Neural-network predictions

PrSbSe3S in P-1, N on S's site, in the growth that favours it most; ML-r2SCAN+rVV10 with HSE06 band edges (remark: further charges may be stable); formation energy with Fermi level in mid gap 2.88 eV
Rb$_4$ThAs$_4$O$_{16}$ in No. 186, As-on-Th antisite defect (As$_\text{Th}$), in the growth environment that most promotes this defect; ML-r2SCAN with HSE06 band edges (remark: further charges may be stable); formation energy with Fermi level in mid gap 2.16 eV
SiSeS in No. 65, P substitutional on Si (P$_\text{Si}$), in the growth environment that most promotes this defect; ML-r2SCAN+rVV10 with HSE06 band edges (remark: further charges may be stable); formation energy with Fermi level in mid gap 1.03 eV
SrMg$_2$Bi$_2$ in No. 164, O substitutional on Bi (O$_\text{Bi}$), in the growth environment that most promotes this defect; ML-r2SCAN+rVV10 with HSE06 band edges (remark: further charges may be stable); formation energy with Fermi level in mid gap 2.75 eV